## Rb5Np3O12 (P-62m, No. 189)
ML-DFT-r2SCAN results
predicted VBM–CBM gap: 0.49 eV

## La2Gd3Sc6BiO18 (Aea2, No. 41)
ML-r2SCAN+U results
remark: without LO-TO splitting
maximum zone-center phonon frequency (no LO-TO splitting): 694 cm-1

## RbWSbO6 (P41, No. 76), temperature: 300
ML-DFT-r2SCAN results
isotopically pure average lattice thermal conductivity at room temperature (r2SCAN, BTE): 1.66 W/m·K

## Mg3TaGaB6Ir8 (P4mm)
ML-DFT-r2SCAN results
plasma frequency: 3.79 eV

## SnTcO4 (I41md, No. 109), substitutional vanadium on the technetium site
an ML model of the study of a defect (r2SCAN, against HSE06's band edges) results
remark: further charges may be stable
formation energy of the defect with the Fermi level at mid-gap, under growth conditions that favour it: 0.36 eV

## NaNbO3/LaGaO3 on CaZr0.75Ti0.25O3(001)
an ML model of a dielectric-dependent hybrid + spin-orbit coupling results
remark: this method failed a lab check
valence band offset ΔEv (positive if lower in the second layer): 0.15 eV

## NaCdAtO6 (P312, No. 149)
ML-DFT-HSE06 results
clamped-ion dielectric permittivity ε(∞): 3.84

## GaN(000-1) with a Hf2Au overlayer
ML-r2SCAN with HSE06 band edges results
remark: this method failed a lab check
Schottky barrier to the conduction band: 0.43 eV

## Ca2La3Ag9 (C222)
ML-DFT-r2SCAN results
predicted VBM–CBM gap: 0.00 eV

## AlTaO3 (P4mm, No. 99)
ML-r2SCAN+rVV10 results
bulk modulus: 229 GPa

## Na2Al4O7 (P-31m, No. 162)
ML-r2SCAN+rVV10 results
shear modulus G: 96 GPa

## Cs3K2AgSb2 (R-3m, No. 166)
ML-r2SCAN+rVV10 results
shear modulus G: 7.5 GPa

## Sc3CoMnGa4 (P-6, No. 174)
ML-DFT-r2SCAN results
ΔEf: -0.54 eV atom⁻¹

## Mg8Be3Ir7Pd14 (P-31m, No. 162)
ML-DFT-r2SCAN results
shear modulus G: 62 GPa

## monolayer GeS on Ru(10-10)
ML-r2SCAN+rVV10 results
unrelaxed W_sep: 3.76 J/m^2

## BaSc4 (I4/mmm, No. 139)
ML-DFT-r2SCAN results
plasma frequency: 1.89 eV

## PSF (P212121), (011) surface
ML-r2SCAN+rVV10 results
γ_surf: 0.15 J/m^2

## Al32In28As16Te24 glass
ML-r2SCAN+rVV10 results
remark: a learned potential made the glass
mass density (ρ): 5.14 g/cm³

## Pt6AgSb (Fm-3m, No. 225)
ML-DFT-r2SCAN results
ΔEf: -0.11 eV atom⁻¹

## YLi5Se4 (Immm, No. 71)
ML-DFT-r2SCAN results
mh: 0.69 m0

## CuV electrode on Al2O3
ML-DFT-r2SCAN results
remark: a learned potential made the glass; this method failed a lab check
effective metal work function: 4.00 eV

## Ni4AuN(111) slab (C2/c, No. 15)
ML-DFT-r2SCAN results
γ_surf: 1.61 J/m^2

## NaSc2TaO6 (R3, No. 146)
ML-DFT-r2SCAN results
mh: 6.1 m0

## crystalline W3ZrC4 electrode on ZrO2
ML-DFT-r2SCAN results
remark: a learned potential made the glass
rigid work of separation: 1.95 J/m^2

## Gd2Cu2Hf (P4/mbm), (111) surface
ML-DFT-r2SCAN results
γ_surf: 1.32 J/m^2

## cubic Li2S(110) on top of tetragonal WO3(001)
ML-r2SCAN+rVV10 results
remark: this method failed a lab check
work of interfacial separation: 0.60 J/m^2

## amorphous Ti56Ba27Si11Hf6 oxynitride with 36% N
ML-DFT-r2SCAN results
remark: a learned potential made the glass
static dielectric constant ε0: 20.0

## CdSn2O5 (C2/c), Cr on Sn's site, in the growth that favours it most
ML-r2SCAN with HSE06 band edges results
remark: further charges may be stable
E_form (EF at midgap): 0.53 eV

## Ni2Rh2Zn3 (C2/m, No. 12)
ML-DFT-r2SCAN results
plasma frequency: 3.97 eV

## CuSc7S6 (R-3), (21-34) surface
ML-rev-vdW-DF2 results
workfunction: 3.07 eV

## CaLaPt2As2(0001) slab (P-3m1, No. 164)
ML-DFT-r2SCAN results
ΔE_N* (r2SCAN): 0.46 eV

## Si0.85Sr0.15O0.426N0.949 glass
ML-r2SCAN+rVV10 results
remark: a learned potential made the glass
mass density (ρ): 3.16 g/cm³